Estimated by a model fitted to DFT

| Crystal | Functional | Remark | W_sep [J m-2] |
|---|---|---|---|
| MgAl2O4(100) (Fd-3m)/InGaAs2(100) (P-4m2) [zincblende (110)] | surrogate r2SCAN+rVV10 | - | 1.17 |
| CrB4(001) (Pnnm)/PtF4(100) (Fdd2) | surrogate r2SCAN+rVV10 | this method failed a lab check: work of separation | 2.83 |
| HfW2(110) (Fd-3m)/Ir2P(110) (Fm-3m) | surrogate r2SCAN+rVV10 | - | 5.72 |
| LaCd(100) (Pm-3m)/Ta3N5(001) (Cmcm) | surrogate r2SCAN+rVV10 | this method failed a lab check: work of separation | 2.85 |
| HoRh(111) (Pm-3m)/VP(10-10) (P63/mmc) | surrogate r2SCAN+rVV10 | - | 3.22 |
| TiTe2(0001) (P-3m1)/SiO2(100) (I-42d) | surrogate r2SCAN+rVV10 | this method failed a lab check: work of separation | 0.33 |
| Ti3AlC(100) (Pm-3m)/SnF3(110) (Fm-3m) | surrogate r2SCAN+rVV10 | this method failed a lab check: work of separation | 2.23 |
| F-43m BP(100) on F-43m ZnTe(100) | surrogate r2SCAN+rVV10 | - | 2.2 |